Crystal  Method  Remark  Formation energy per atom (ΔEf) [eV atom⁻¹]
non-crystalline 30.7La2O3–54SiO2–15.3Al2O3 (mol%)  ML-r²SCAN  a learned potential made the glass  -3.35
non-crystalline As21Ge16S63  ML-r²SCAN+D3  a learned potential made the glass  -0.17
amorphous La61Si35Ta4 oxynitride with 40% N  ML-r²SCAN  a learned potential made the glass  -2.58
non-crystalline 36La2O3-34Al2O3-30Ga2O3 (mol%)  ML-r²SCAN  a learned potential made the glass  -3.09